Mg4Ga14AgAs6Rh15 (space group Immm, orthorhombic)
functional: ML-r²SCAN
lowest plasmon: 18 eV

CaHf2F10 (space group C2/c)
functional: ML-r2SCAN + spin-orbit coupling
conduction spin splitting coefficient α: 0.000 eV Å

MnCo2ZnC (space group P4/mmm)
functional: ML-r²SCAN
longitudinal sound speed: 6.1 km/s

Ni2IrAg (space group Pmm2, orthorhombic)
functional: ML-r²SCAN
formation energy with spin-orbit coupling: 0.1 eV/atom